Machine-learning estimates, not calculations

* ZrO2 (space group P21/c), interstitial Sn atom in the +2 charge state, monoclinic: surrogate r2SCAN energy barrier for diffusion (excluding formation) 2.46 eV
* cubic BN, +3 state of interstitially diffusing La: ML-estimated r2SCAN migration barrier 2.97 eV
* Al2O3, Sb interstitial, q = +1, corundum: ML-predicted HSE06 long-range migration barrier 2.1 eV